Estimates for ideal, clean interfaces

ML-estimated r2SCAN+rVV10 gives a cubic ZrB12 (100)/scheelite-type HfGeO4 (001) stack (remark: this method failed a lab check: work of separation) an ideal work of separation (W_sep) of 1.7 J/m².
ML-estimated r2SCAN+rVV10 predicts that a CsCl-type NdCd (111)/cubic LaMg (111) stack has an ideal work of separation (W_sep) of 2.23 J/m².
ML-estimated r2SCAN+rVV10 gives a cubic ZrRh3 (111)/orthorhombic AlInN2 (010) [wurtzite (10-10)] stack (remark: this method failed a lab check: work of separation) an ideal work of separation (W_sep) of 2.87 J/m².
ML-estimated r2SCAN+rVV10 gives an orthorhombic Co2Si (101)/tetragonal BaSe3 (101) stack (remark: this method failed a lab check: work of separation) an ideal work of separation (W_sep) of 2.39 J/m².
ML-estimated r2SCAN+rVV10 gives Ni (111)/CaWO4 (112) (scheelite structure) (remark: this method failed a lab check: a work of adhesion's change between two substrates) a separation work of 0.92 J/m².
ML-estimated r2SCAN+rVV10 gives a L12 CuAu3 (110)/rhombohedral KTbS2 (10-14) stack (remark: this method failed a lab check: work of separation) an ideal work of separation (W_sep) of 1.24 J/m².
ML-estimated r2SCAN+rVV10 predicts that a rhombohedral Ni3S2 (01-12)/cubic ScAl3 (110) stack has an ideal work of separation (W_sep) of 3.47 J/m².
ML-estimated r2SCAN+rVV10 gives Rh (001)/Zr-terminated SrZrO3 (010) (orthorhombic perovskite structure) (remark: this method failed a lab check: a work of adhesion's change between two substrates) a separation work of 1.71 J/m².
ML-estimated r2SCAN+rVV10 gives Pnma PtGe(011) on P63/mmc Ti3Al(10-10) an ideal work of separation (W_sep) of 3.18 J/m².
ML-estimated r2SCAN+rVV10 gives a tetragonal CuInS2 (110)/rhombohedral NaHoS2 (10-14) stack an ideal work of separation (W_sep) of 0.66 J/m².
ML-estimated r2SCAN+rVV10 gives P63/mmc CuS(0001) on P63/mmc LaSeF(0001) (remark: this method failed a lab check: work of separation) an ideal work of separation (W_sep) of 0.88 J/m².
ML-estimated r2SCAN+rVV10 predicts that a tetragonal MoSi2 (110)/rock-salt CdO (100) stack (remark: this method failed a lab check: work of separation) has an ideal work of separation (W_sep) of 1.59 J/m².
ML-estimated r2SCAN+rVV10 gives a cubic NbO (110)/post-perovskite CaPtO3 (110) stack (remark: this method failed a lab check: work of separation) an ideal work of separation (W_sep) of 3.95 J/m².
ML-estimated r2SCAN+rVV10 predicts that an orthorhombic BaAg2 (011)/orthorhombic CaH2 (001) stack (remark: this method failed a lab check: work of separation) has an ideal work of separation (W_sep) of 1.07 J/m².
ML-estimated r2SCAN+rVV10 predicts that a tetragonal TiAl3 (112)/cubic PdCu3 (110) stack has an ideal work of separation (W_sep) of 3.73 J/m².
ML-estimated r2SCAN+rVV10 predicts that Pt(111) on Mo-ended Mo3Si(001) (A15 structure) (remark: this method has passed no lab check, and failed one on pairs that react) has a separation work of 4.55 J/m².
ML-estimated r2SCAN+rVV10 predicts that Pm-3m SrHg(111) on Fm-3m VN(100) has an ideal work of separation (W_sep) of 1.08 J/m².
ML-estimated r2SCAN+rVV10 predicts that a tetragonal Rb2HgO2 (001)/rhombohedral NaHoS2 (0001) stack has an ideal work of separation (W_sep) of 0.68 J/m².
ML-estimated r2SCAN+rVV10 predicts that a cubic RbI (110)/hexagonal LiO (11-20) stack has an ideal work of separation (W_sep) of 0.55 J/m².
ML-estimated r2SCAN+rVV10 gives P63/mmc Sr(10-11) on Pna21 MgSiN2(100) (remark: this method failed a lab check: work of separation) an ideal work of separation (W_sep) of 1.68 J/m².
ML-estimated r2SCAN+rVV10 predicts that a hexagonal Ti2AlC (0001)/TiO2 (101) (P42/mnm) stack (remark: this method failed a lab check: work of separation) has an ideal work of separation (W_sep) of 3.65 J/m².
ML-estimated r2SCAN+rVV10 gives a hexagonal V2AlC (10-10)/cubic SrMg (110) stack an ideal work of separation (W_sep) of 1.48 J/m².
ML-estimated r2SCAN+rVV10 gives a fcc Pb (110)/monoclinic TaS3 (10-1) stack an ideal work of separation (W_sep) of 0.44 J/m².
ML-estimated r2SCAN+rVV10 predicts that a δ-NbN (100)/hcp Er (0001) stack has an ideal work of separation (W_sep) of 2.97 J/m².
ML-estimated r2SCAN+rVV10 predicts that Pm-3m KZnF3(110) on P21/m TiS3(001) has an ideal work of separation (W_sep) of 0.24 J/m².
ML-estimated r2SCAN+rVV10 predicts that Fm-3m NaCl(110) on I-42d ZnSnP2(100) has an ideal work of separation (W_sep) of 0.34 J/m².
ML-estimated r2SCAN+rVV10 predicts that a trigonal NiTe2 (0001)/α-BaCu2S2 (100) stack (remark: this method failed a lab check: work of separation) has an ideal work of separation (W_sep) of 0.88 J/m².
ML-estimated r2SCAN+rVV10 predicts that P6/mmm YCo5(11-21) on Cmcm Pd3S(110) has an ideal work of separation (W_sep) of 3.53 J/m².
ML-estimated r2SCAN+rVV10 predicts that a cubic TiRu (110)/cubic V3Si (110) stack has an ideal work of separation (W_sep) of 4.53 J/m².
ML-estimated r2SCAN+rVV10 gives P63/mmc Re(0001) on I4/mmm TiAl3(101) an ideal work of separation (W_sep) of 4.26 J/m².
ML-estimated r2SCAN+rVV10 gives a hexagonal PdTe (10-10)/orthorhombic SrGd2O4 (001) stack (remark: this method failed a lab check: work of separation) an ideal work of separation (W_sep) of 0.6 J/m².
ML-estimated r2SCAN+rVV10 predicts that a tetragonal W2B (101)/hexagonal TaS2 (0001) stack has an ideal work of separation (W_sep) of 2.38 J/m².